| formula | space group | theory | Poisson ratio |
|---|---|---|---|
| barium yttrium sulfide (BaY₂S₃) | #164 | ML-r2SCAN | 0.260 |
| Ag₂Rb₂B₂SO₄ | #157 | ML-r2SCAN+rVV10 | 0.319 |
| Sr₄PdAg₂ intermetallic | #12 | ML-r2SCAN | 0.292 |
| NaHoF4 | P3121 | ML-r2SCAN | 0.297 |
| Ba₂Co intermetallic | #166 | ML-r2SCAN+rVV10 | 0.298 |
| Ca3NbAs3O | Pnma | ML-r2SCAN+rVV10 | 0.290 |
| V₃Re₄Co intermetallic | #229 | ML-r2SCAN | 0.306 |
| molybdenum telluride (Mo₅Te₈) | #194 | ML-r2SCAN | 0.247 |